Surrogate-model predictions

Task: estimate the ML-estimated HSE06 result for a single K interstitial in the first coordination shell of interstitial Be in α-quartz SiO2.
Answer: binding energy (positive if they attract) (Be_i(+2) + K_i(+1) → Be_i–K_i(+3)) -1.49 eV

Q: What does ML-predicted HSE06 give for Ca on Ge's site next to a vacancy of Si in zinc-blende SiGe in F-43m (an ordered alloy) (remark: shallow levels aren't counted)?
A: The ε(+1/0) referenced to the valence band edge is 0.03 eV.

Task: estimate the ML-HSE06 result for the Ga_Be-Si_O complex in wurtzite BeO (remark: shallow levels aren't counted).
Answer: ε(+5/+4) − E_V 1.54 eV

Q: What does surrogate HSE06 give for As on P's site next to Ca on In's site in zinc-blende InP?
A: The binding energy with pair and constituents neutral is 0.18 eV.

Q: What does estimated HSE06 give for La substituting for Zn in the first coordination shell of one Ge atom in place of a host Zn atom in wurtzite ZnO (remark: shallow levels aren't counted)?
A: The thermodynamic charge transition level (+3/+2) from the valence band is 1.93 eV.

Task: estimate the estimated HSE06 result for F in place of one O atom beside C in place of one Y atom in bixbyite Y2O3.
Answer: binding energy of the -4 complex 2.19 eV

Q: What does estimated HSE06 give for P_Mg–V_Mg pair in the -1 charge state in MgO in Fm-3m (rock-salt)?
A: The migration barrier is 2.63 eV.

Task: estimate the ML-HSE06 result for one K atom in an interstitial position immediately neighbouring the Ag_Si substitutional defect in c-Si.
Answer: pair binding energy at total charge -1 1.15 eV